{"formula": "PdLaO2", "sg": "R-3m, #166", "case": "lanthanum–palladium anti-site defect pair, charge: 0", "xc": "ML-r2SCAN+U", "antisite pair formation energy (nearby sites) [eV]": 3.31}
{"formula": "C13H9AgN4O3", "sg": "Cc", "case": "neutral O vacancy, O-rich", "xc": "ML-r2SCAN", "energy of formation [eV]": 1.79}